ML estimates for real and hypothetical materials (not first-principles results):

ML-DFT-r2SCAN predicts that RbGaH3 (P-1) has an effective mass of electrons of 0.75 m_0.

ML-RPBE gives the (011) face of Sr9Ag2P3O15 (P2_1/m) an adsorption energy of atomic hydrogen at the GGA-RPBE level of -0.64 eV.